SrSn$_{0.5}$Ti$_{0.5}$O$_3$/Ba$_{0.5}$Ca$_{0.5}$SnO$_3$ heterojunction on a (001) SrZr$_{0.5}$Sn$_{0.5}$O$_3$ substrate by an ML model of a dielectric-dependent hybrid with spin–orbit coupling (remark: this method failed a lab check) → valence band offset E$_v$(SrSn$_{0.5}$Ti$_{0.5}$O$_3$) − E$_v$(Ba$_{0.5}$Ca$_{0.5}$SnO$_3$) 0.41 eV
Sr6Ca3Zr2TiO3 (P1) by ML-DFT (PBEsol) → bulk elastic modulus 29.3 GPa
amorphous ScAlIn alloy (atomic ratio Sc:Al:In = 75:15:10) by ML-r²SCAN with HSE06's shift (remark: a learned potential made the glass; this method failed a lab check) → predicted Tauc gap energy E$_T$ 2.56 eV
In$_2$Ti$_2$N (R$\bar{3}$m) by ML-r²SCAN+rVV10 → formation energy per atom -0.96 eV per atom
Ni$_{16}$La$_6$Si$_7$ (Fm$\bar{3}$m) by ML-r²SCAN, quasi-harmonic to first order → α$_V$/3 at 300 K (r2SCAN) 12.9 ×10⁻⁶ K⁻¹
V$_2$YN$_4$ (Cmcm), neutral missing nitrogen atom (Va$_{\mathrm{N}}$), N-rich conditions by ML-r2SCAN meta-GGA → E$_f$ 0.91 eV
TiCd$_2$GeP$_4$ (I$\bar{4}$) by ML-r²SCANh (remark: without LO-TO splitting) → highest optical phonon frequency at Γ 409 cm⁻¹
amorphous Ge31As6Hf63 by ML-r²SCAN+rVV10 (remark: a learned potential made the glass) → E$_{form}$ -0.53 eV per atom
NpLi$_2$Ge$_2$ (Fd$\bar{3}$m), (110) surface by ML-r2SCAN meta-GGA → surface energy per unit area 0.96 J m-2
AgZn$_8$Y$_2$La$_3$Ca$_6$ (P1) by ML-r2SCAN meta-GGA → ω$_p$ 2.35 eV
amorphous Pb34Y31La18Ga17 oxide by ML-r²SCAN+rVV10 (remark: a learned potential made the glass) → E$_{form}$ -2.70 eV per atom
PbTiO$_3$/Ba$_{0.5}$Ca$_{0.5}$SnO$_3$ heterojunction on a (001) BaZr$_{0.25}$Ti$_{0.75}$O$_3$ substrate by an ML model of a dielectric-dependent hybrid with spin–orbit coupling (remark: this method failed a lab check) → conduction band offset E$_c$(Ba$_{0.5}$Ca$_{0.5}$SnO$_3$) − E$_c$(PbTiO$_3$) -0.13 eV
Sb (C2/m), dilute Ti solute by ML-r²SCAN+rVV10 → dissolution energy from the elemental solute 0.35 eV
largely disordered Zr on amorphous ZrO2 with 2 O/nm² between them by ML-r2SCAN meta-GGA (remark: a learned potential made the glass) → unrelaxed W$_{sep}$ 4.39 J m-2
TaRbO$_3$ (C2/m), nitrogen replacing oxygen (N$_{\mathrm{O}}$), growth conditions most conducive to defect formation by ML-r²SCAN with HSE06 band edges (remark: further charges may be stable) → defect formation energy E^f for a mid-gap Fermi level 1.67 eV
Pb(111) deposited on TiO$_2$(100) (rutile structure) by ML-r²SCAN+rVV10 with HSE06 band edges → n-type Schottky barrier height 0.31 eV
amorphous Y58Zr22Ba14Si6 oxide by ML-r²SCAN+rVV10 (remark: a learned potential made the glass) → E$_{form}$ -3.67 eV per atom
Rh(111) deposited on ZnGa$_2$O$_4$(001) (spinel structure) by ML-r²SCAN+rVV10 with HSE06 band edges → n-type Schottky barrier height 1.44 eV
cubic TiNiSn(110)/monoclinic TiO(20$\bar{1}$) by ML-r²SCAN+rVV10 (remark: this method failed a lab check) → work of separation W$_{sep}$ 2.49 J m-2
In0.0625Ga0.9375As0.5625Sb0.4375/In0.5Al0.5As0.0625Sb0.9375 on InP(001) by ML-HSE06 with spin–orbit coupling (remark: this method failed a lab check) → conduction band offset E$_c$(In$_{0.5}$Al$_{0.5}$As$_{0.0625}$Sb$_{0.9375}$) − E$_c$(In$_{0.0625}$Ga$_{0.9375}$As$_{0.5625}$Sb$_{0.4375}$) 0.43 eV
BeCN$_2$ (I$\bar{4}$m2), copper at an interstitial site (Cu$_{\mathrm{i}}$), growth conditions most conducive to defect formation by ML-r²SCAN with HSE06 band edges (remark: further charges may be stable) → defect formation energy E^f for a mid-gap Fermi level 3.38 eV
TaPrBa$_2$O$_6$ (R$\bar{3}$) by ML-HSE06 hybrid DFT (remark: 4f levels left out) → predicted energy gap 5.16 eV
Pt$_3$Sn(111) deposited on TeO$_2$(101) (paratellurite structure) by ML-r²SCAN+rVV10 (remark: this method failed a lab check) → work of separation W$_{sep}$ 0.81 J m-2
AlGaAs (Al content 75%)/In$_{0.3125}$Al$_{0.25}$Ga$_{0.4375}$As heterojunction on a (001) In$_{0.4375}$Ga$_{0.5625}$As substrate by ML-HSE06 with spin–orbit coupling (remark: this method failed a lab check) → valence band offset E$_v$(Al$_{0.75}$Ga$_{0.25}$As) − E$_v$(In$_{0.3125}$Al$_{0.25}$Ga$_{0.4375}$As) -0.19 eV